In place of calculations or measurements, all entries below give a machine-learned model's estimate of what the named method would yield. Some random noise has been added.

[ML-estimated r2SCAN] The interfacial segregation energy (energy at the preferred interface site, taking the semiconductor interior as zero) for Ga on Si(110) with substitutional C on the Si site at the interface (remark: an idealized interface) is -0.5 eV.
Based on ML-estimated HSE06, the neutral-pair binding energy for the H-on-O substitution and P occupying one O site side by side in α-quartz SiO2 is estimated at 0.80 eV.
In ML-estimated HSE06, the defect-pair binding energy (all species neutral, positive for attraction) associated with the Se_N substitutional defect as a nearest neighbour of the Mn_i defect in cubic BN is 0.5 eV.
Using ML-estimated r2SCAN, we find that the relaxed work of adhesion for NiAl(110) deposited over 5.0e14 atoms/cm² of Mn on TiC(110) (rock salt structure) (remark: not checked against measurements) is 2.9 J/m2.
For a vacancy on the Ti sublattice and the P-on-Sr substitution side by side in tetragonal SrTiO3, the pair binding energy (neutral charge states, negative if unbound) expected from ML-estimated HSE06 is 7.3 eV.
For an overlayer of Rh(001) on La2O3(0001) (A-type sesquioxide structure) with H at 0.40 monolayer coverage at the buried interface (remark: not checked against measurements), we find the ML-estimated r2SCAN interfacial work of separation to be 0.93 J/m2.
According to ML-estimated r2SCAN+rVV10, the relaxed interfacial work of separation for Fe(110)/SrF2(111) (fluorite structure) with a sheet density of 4.6e14 B atoms per cm² between film and substrate (remark: this method failed a lab check: a work of adhesion's change between two substrates) equals 0.6 J/m².
When the Mn_i defect and Y occupying one Ge site side by side in Ge is treated with ML-estimated HSE06, the complex binding energy (sum of the two neutral formation energies minus that of the neutral pair) is 2.0 eV.
Our ML-estimated r2SCAN estimate of the segregation energy (final minus initial energy as the dopant leaves the semiconductor interior for the best interface site) for the Ni_i defect at the interface between Ir and Ge(001) (remark: an idealized interface) is about -1.6 eV.
Estimated dopant segregation energy for one vanadium atom in an interstitial position at the junction of CuAl (relaxed from COD 9017528) and Si(111) (remark: an idealized interface) (ML-estimated r2SCAN): -2.5 eV.
